Surrogate-model predictions

ML-hybrid DFT (HSE06) gives a tin atom occupying a gallium lattice site next to a strontium atom occupying a gallium lattice site in wurtzite GaN (P6<sub>3</sub>mc, No. 186) a binding energy of the complex for E<sub>F</sub> = E<sub>v</sub> + E<sub>g</sub>/2 (energy cost of separating the pair) of 0.4 eV.
surrogate hybrid DFT (HSE06) gives an aluminum atom occupying a boron lattice site next to a zinc atom occupying a boron lattice site in h-BN a binding energy of the complex for Al<sub>B</sub><sup>0</sup> + Zn<sub>B</sub><sup>-1</sup> ⇌ (Al<sub>B</sub>–Zn<sub>B</sub>)<sup>-1</sup> (energy cost of separating the pair) of -0.05 eV.
surrogate hybrid DFT (HSE06) predicts that a phosphorus atom occupying a hafnium lattice site next to a tellurium atom occupying an oxygen lattice site in orthorhombic HfO<sub>2</sub> (Pca2<sub>1</sub>, No. 29) has a binding energy of the complex for neutral pair from neutral constituents (energy cost of separating the pair) of 1.52 eV.
surrogate hybrid DFT (HSE06) predicts that a rhenium atom occupying a gallium lattice site next to a zirconium atom occupying a gallium lattice site in zinc-blende GaAs has a binding energy of the complex for neutral pair from neutral constituents (energy cost of separating the pair) of 0.52 eV.
surrogate hybrid DFT (HSE06) gives a scandium atom occupying an indium lattice site next to a tantalum atom occupying a gallium lattice site in CuAu-I ordered In<sub>0.5</sub>Ga<sub>0.5</sub>As (ordered alloy) a binding energy of the complex for Sc<sub>In</sub><sup>0</sup> + Ta<sub>Ga</sub><sup>+2</sup> ⇌ (Sc<sub>In</sub>–Ta<sub>Ga</sub>)<sup>+2</sup> (energy cost of separating the pair) of 0 eV.
estimated hybrid DFT (HSE06) gives a boron atom occupying a silicon lattice site next to a chlorine atom occupying an oxygen lattice site in sinoite (Si<sub>2</sub>N<sub>2</sub>O) a binding energy of the complex for B<sub>Si</sub><sup>-1</sup> + Cl<sub>O</sub><sup>+1</sup> ⇌ (B<sub>Si</sub>–Cl<sub>O</sub>)<sup>0</sup> (energy cost of separating the pair) of 2.2 eV.
surrogate hybrid DFT (HSE06) predicts that Ca on Zn's site next to Si on In's site in InGaZnO4 (P2/m) (an ordered alloy) has a binding energy of the complex for Ca<sub>Zn</sub><sup>0</sup> + Si<sub>In</sub><sup>+1</sup> ⇌ (Ca<sub>Zn</sub>–Si<sub>In</sub>)<sup>+1</sup> (energy cost of separating the pair) of 0.26 eV.
ML-estimated hybrid DFT (HSE06) predicts that a boron atom occupying a tungsten lattice site next to an interstitial sodium atom in tungstenite (WS<sub>2</sub>) (P6<sub>3</sub>/mmc, No. 194) has a binding energy of the complex for B<sub>W</sub><sup>-3</sup> + Na<sub>i</sub><sup>+1</sup> ⇌ (B<sub>W</sub>–Na<sub>i</sub>)<sup>-2</sup> (energy cost of separating the pair) of 1.74 eV.
ML-estimated hybrid DFT (HSE06) predicts that a vacancy of In next to interstitial O in zinc-blende InP (F-43m) has a binding energy of the complex for Va<sub>In</sub><sup>-3</sup> + O<sub>i</sub><sup>0</sup> ⇌ (Va<sub>In</sub>–O<sub>i</sub>)<sup>-3</sup> (energy cost of separating the pair) of 0.22 eV.
estimated hybrid DFT (HSE06) gives a beryllium atom occupying an aluminum lattice site next to an aluminum interstitial in wurtzite AlN a binding energy of the complex for n-type limit, E<sub>F</sub> = E<sub>c</sub> (energy cost of separating the pair) of 0.99 eV.
ML-estimated hybrid DFT (HSE06) predicts that a tungsten atom occupying a copper lattice site next to an yttrium atom occupying a copper lattice site in cubic Cu<sub>2</sub>O (Pn-3m, No. 224) has a binding energy of the complex for neutral pair from neutral constituents (energy cost of separating the pair) of 0.5 eV.
ML-predicted hybrid DFT (HSE06) predicts that a gallium atom occupying an indium lattice site next to a vacant oxygen site in bixbyite In<sub>2</sub>O<sub>3</sub> (Ia-3, No. 206) has a binding energy of the complex for Ga<sub>In</sub><sup>0</sup> + Va<sub>O</sub><sup>+2</sup> ⇌ (Ga<sub>In</sub>–Va<sub>O</sub>)<sup>+2</sup> (energy cost of separating the pair) of 0.49 eV.
ML-hybrid DFT (HSE06) gives As on O's site next to Cd on Zn's site in wurtzite ZnO (P63mc) a binding energy of the complex for As<sub>O</sub><sup>+1</sup> + Cd<sub>Zn</sub><sup>0</sup> ⇌ (As<sub>O</sub>–Cd<sub>Zn</sub>)<sup>+1</sup> (energy cost of separating the pair) of 0.25 eV.
estimated hybrid DFT (HSE06) gives Ag on Al's site next to Zr on Al's site in alpha-Al2O3 (R-3c) a binding energy of the complex for Ag<sub>Al</sub><sup>-2</sup> + Zr<sub>Al</sub><sup>+1</sup> ⇌ (Ag<sub>Al</sub>–Zr<sub>Al</sub>)<sup>-1</sup> (energy cost of separating the pair) of 1.28 eV.
ML-hybrid DFT (HSE06) gives an arsenic atom occupying a silicon lattice site next to a selenium atom occupying an oxygen lattice site in α-quartz SiO<sub>2</sub> a binding energy of the complex for As<sub>Si</sub><sup>-1</sup> + Se<sub>O</sub><sup>0</sup> ⇌ (As<sub>Si</sub>–Se<sub>O</sub>)<sup>-1</sup> (energy cost of separating the pair) of 1.16 eV.
ML-predicted hybrid DFT (HSE06) gives a germanium atom occupying a titanium lattice site next to a lithium atom occupying a titanium lattice site in tetragonal SrTiO<sub>3</sub> a binding energy of the complex for neutral pair from neutral constituents (energy cost of separating the pair) of 0.09 eV.
estimated hybrid DFT (HSE06) predicts that B on C's site next to Sb on C's site in 4H-SiC (P63mc) has a binding energy of the complex for B<sub>C</sub><sup>0</sup> + Sb<sub>C</sub><sup>+1</sup> ⇌ (B<sub>C</sub>–Sb<sub>C</sub>)<sup>+1</sup> (energy cost of separating the pair) of 0.79 eV.
estimated hybrid DFT (HSE06) gives a zinc atom occupying a tin lattice site next to an interstitial lithium atom in α-SnO a binding energy of the complex for n-type limit, E<sub>F</sub> = E<sub>c</sub> (energy cost of separating the pair) of 0.77 eV.
ML-hybrid DFT (HSE06) gives antisite nitrogen on the silicon sublattice next to an interstitial hydrogen atom in beta-Si<sub>3</sub>N<sub>4</sub> a binding energy of the complex for neutral pair from neutral constituents (energy cost of separating the pair) of 4.38 eV.
surrogate hybrid DFT (HSE06) predicts that Na on Ga's site next to Zr on Ga's site in zinc-blende GaSb (F-43m) has a binding energy of the complex for Na<sub>Ga</sub><sup>-2</sup> + Zr<sub>Ga</sub><sup>+1</sup> ⇌ (Na<sub>Ga</sub>–Zr<sub>Ga</sub>)<sup>-1</sup> (energy cost of separating the pair) of 0.46 eV.
ML-estimated hybrid DFT (HSE06) gives a gallium atom occupying a sulfur lattice site next to a germanium atom occupying a molybdenum lattice site in 2H-MoS<sub>2</sub> a binding energy of the complex for p-type limit, E<sub>F</sub> = E<sub>v</sub> (energy cost of separating the pair) of 0.88 eV.
surrogate hybrid DFT (HSE06) gives a tellurium atom occupying an oxygen lattice site next to a tungsten atom occupying a zirconium lattice site in baddeleyite (ZrO<sub>2</sub>) a binding energy of the complex for Te<sub>O</sub><sup>+6</sup> + W<sub>Zr</sub><sup>+2</sup> ⇌ (Te<sub>O</sub>–W<sub>Zr</sub>)<sup>+8</sup> (energy cost of separating the pair) of -1.7 eV.
ML-predicted hybrid DFT (HSE06) predicts that Sb on Zn's site next to Ti on Zn's site in ZnTe (F-43m) has a binding energy of the complex for Sb<sub>Zn</sub><sup>+1</sup> + Ti<sub>Zn</sub><sup>0</sup> ⇌ (Sb<sub>Zn</sub>–Ti<sub>Zn</sub>)<sup>+1</sup> (energy cost of separating the pair) of 0.19 eV.
estimated hybrid DFT (HSE06) gives Pd on Si's site next to interstitial Be in diamond cubic Si (Fd-3m) a binding energy of the complex for Pd<sub>Si</sub><sup>0</sup> + Be<sub>i</sub><sup>+2</sup> ⇌ (Pd<sub>Si</sub>–Be<sub>i</sub>)<sup>+2</sup> (energy cost of separating the pair) of 0.7 eV.
estimated hybrid DFT (HSE06) gives a phosphorus atom occupying a silicon lattice site next to a vanadium atom occupying a silicon lattice site in zinc-blende Si<sub>0.5</sub>Ge<sub>0.5</sub> (F-43m, No. 216) (ordered alloy) a binding energy of the complex for P<sub>Si</sub><sup>+1</sup> + vanadium<sub>Si</sub><sup>-1</sup> ⇌ (P<sub>Si</sub>–vanadium<sub>Si</sub>)<sup>0</sup> (energy cost of separating the pair) of 0.38 eV.
ML-hybrid DFT (HSE06) predicts that C on Ti's site next to Sb on Ti's site in rutile TiO2 (P42/mnm) has a binding energy of the complex for neutral pair from neutral constituents (energy cost of separating the pair) of 0.33 eV.
estimated hybrid DFT (HSE06) predicts that C on O's site next to Ti on Zr's site in ZrSiO4 (I41/amd) has a binding energy of the complex for C<sub>O</sub><sup>-2</sup> + Ti<sub>Zr</sub><sup>-1</sup> ⇌ (C<sub>O</sub>–Ti<sub>Zr</sub>)<sup>-3</sup> (energy cost of separating the pair) of -0.63 eV.
ML-predicted hybrid DFT (HSE06) gives a phosphorus atom occupying an aluminum lattice site next to a titanium atom occupying a lanthanum lattice site in rhombohedral LaAlO<sub>3</sub> a binding energy of the complex for P<sub>Al</sub><sup>+2</sup> + Ti<sub>La</sub><sup>0</sup> ⇌ (P<sub>Al</sub>–Ti<sub>La</sub>)<sup>+2</sup> (energy cost of separating the pair) of 0.29 eV.
estimated hybrid DFT (HSE06) gives antisite selenium on the zinc sublattice next to a tantalum atom occupying a zinc lattice site in zinc-blende ZnSe a binding energy of the complex for E<sub>F</sub> = E<sub>v</sub> + E<sub>g</sub>/2 (energy cost of separating the pair) of 0.36 eV.
ML-hybrid DFT (HSE06) gives a fluorine atom occupying an oxygen lattice site next to an interstitial iron atom in rock-salt MgO a binding energy of the complex for F<sub>O</sub><sup>+1</sup> + Fe<sub>i</sub><sup>+3</sup> ⇌ (F<sub>O</sub>–Fe<sub>i</sub>)<sup>+4</sup> (energy cost of separating the pair) of -1.4 eV.
ML-predicted hybrid DFT (HSE06) predicts that a lithium atom occupying an yttrium lattice site next to a zinc atom occupying an yttrium lattice site in bixbyite Y<sub>2</sub>O<sub>3</sub> has a binding energy of the complex for Li<sub>Y</sub><sup>0</sup> + Zn<sub>Y</sub><sup>-1</sup> ⇌ (Li<sub>Y</sub>–Zn<sub>Y</sub>)<sup>-1</sup> (energy cost of separating the pair) of 1.05 eV.
estimated hybrid DFT (HSE06) gives Sb on Sn's site next to Ti on Sn's site in rutile SnO2 (P42/mnm) a binding energy of the complex for E<sub>F</sub> = E<sub>v</sub> + E<sub>g</sub>/2 (energy cost of separating the pair) of 0.08 eV.